All values below are estimates from a machine-learned model of what the named method would give, not calculations or measurements. Some random noise has been added.

The ML-HSE06 association energy (energy released on pairing, with all species neutral) for H on the Ge sublattice paired with a single Bi atom replacing Si at nearest-neighbour distance in SiGe, ordered as zinc blende (the real alloy is random) is 2.3 eV.
If ML-r2SCAN is used for Sr(111) in contact with W-ended tungsten carbide-type WC(0001) across an interface containing 6.0e14 atoms/cm² of Cl (remark: not checked against measurements), the resulting relaxed separation work (lower of the values for leaving the impurity on the film or on the substrate) is 1.7 J/m2.
This section concerns interstitial Hf at the Si(110) face beneath a layer of YGe (remark: an idealized interface), whose energy of segregation (dopant at the optimal interface site minus dopant in the semiconductor) in ML-r2SCAN is -2.4 eV.
Property: defect binding energy (pair and separate parts all uncharged, positive means bound); system: an extra vanadium atom between lattice sites paired with the H_Se substitutional defect at nearest-neighbour distance in bulk 2H-WSe2; ML-HSE06 value: 2.46 eV.
Applied to substitutional Al on the Ge site and a single Se atom replacing Ge on neighbouring sites in Ge, ML-HSE06 gives the pair stabilization energy (energy saved by combining two neutral defects into a neutral complex) as about 1.57 eV.
The ML-HSE06 functional places the binding energy (cost of moving the two defects far apart, all species neutral) for a pair of adjacent defects in GaP (F-43m) comprising Te on the P sublattice and Ni at an interstitial site at about 0.27 eV.
For interstitial Pt at the interface that Si(001) forms with Zn (remark: an idealized interface), the segregation energy expected from ML-r2SCAN is -2.4 eV.
Method: ML-r2SCAN; property: segregation energy (energy change on moving the dopant from inside the semiconductor to its most stable interface site); structure: a substitutional Zn atom sitting between the Ca film and the Si(110) surface (remark: an idealized interface); value: -1.8 eV.
Turning to the La(111)/Al-ended Ti3AlC2(0001) (312 MAX structure) stack with S at a dose of 1.2e15 cm^-2 between the layers (remark: not checked against measurements), the ML-r2SCAN interfacial work of separation (both surfaces relaxed, impurity retained by the one that binds it more strongly) amounts to 0.15 J/m2.
Note that the ML-HSE06 neutral-state binding energy for a defect pair in α-Al2O3 with interstitial Ag next to a single W atom replacing Al is about 0.57 eV.
Modelling a single N atom replacing Si at the buried interface of Sb-covered SiGe(001) (remark: an idealized interface) with ML-r2SCAN, one finds that the interfacial segregation energy (energy at the preferred interface site, taking the semiconductor interior as zero) is -1.8 eV.
With the ML-HSE06 functional, the sequential binding energy (energy with which the preformed neutral cluster holds one further neutral interstitial) for the dopant-decorated vacancy C4V in Si after capturing an extra Na atom between lattice sites works out to 4.4 eV.
The entry for the first-neighbour pair formed by the Be_Ge substitutional defect and one Nb atom in an interstitial position in Ge (Fd-3m) records the ML-HSE06 neutral-state binding energy as about 2.1 eV.
The value we adopt for the ML-r2SCAN+rVV10 relaxed work of separation (impurity left on the energetically preferred surface) of an interface holding 8.3e14 O atoms per square centimetre between Au(111) and Ta-ended ε-Fe2N-type Ta2N(0001) (remark: this method has passed no lab check, and failed one on pairs that react) is 1.0 J/m².
The value we adopt for the ML-HSE06 neutral-pair binding energy of an interstitial H atom and Mn on the Si sublattice on neighbouring sites in silicon is 2.02 eV.
If ML-HSE06 is used for a cluster of one Zn and one Se substituted next to a vacancy in germanium, the resulting total complex binding energy (summed formation energies of the neutral constituents minus that of the neutral cluster) is about 3.17 eV.
